Estimates, from a fitted model

# ML-estimated static dielectric constant; ML-estimated band gap [eV]; ML-estimated bulk modulus [GPa]; ML-estimated thermal conductivity [W/(m K)]; ML-estimated hardness H [GPa]
Hf0.64Ti0.36PbO3 (P4mm) = 243, 3.6, 100, 1.60, 5.2
Zn3SO6 = 8.7, 5.1, 79, 2.58, 4.28
PbZr₀.₃Hf₀.₇O₃ = 135, 3.6, 110, 1.43, 5.7
orthorhombic calcium bromide chloride (Pnma) = 6.9, 6.8, 23, 1.59, 0.58
AlCrO₃ = 12.6, 3.7, 240, 8.2, 21.7
Li₀.₆₇CoO₁.₅N₀.₅ = 10.0, 1.9, 90, 3.69, 5.2
Ba₅Ta₂Nb₂S₁₅ = 37.4, 1.3, 50, 0.53, 2.42
NdSe₂N₅ = 10.2, 2.4, 35, 2.59, 2.43